Estimates, from a fitted model

# ML-estimated lattice contribution to the thermal conductivity [W/(m K)]; ML-estimated atomic volume Ω [Å³]; ML-estimated enthalpy of formation [eV/atom]
ScPbAu = 5.3 23.2 -0.67
SiAg3As7 (P21/m) = 0.95 21.6 -0.04
Ba$_{8}$Ge$_{30}$Te$_{16}$ (I$\bar{4}$3m) = 0.94 28.9 -0.55
ReSeS$_{0.95}$O$_{0.05}$ = 18.9 18.60 -0.56
Si$_{0.9}$Ge$_{0.1}$Ru = 8.8 12.99 -0.62
Sb2AuSe = 0.79 25.5 -0.15
Cu$_{0.01}$Bi$_{2}$Se$_{0.6}$S$_{2.4}$ = 0.92 25.9 -0.31
MoCoP = 10.5 12.19 -0.58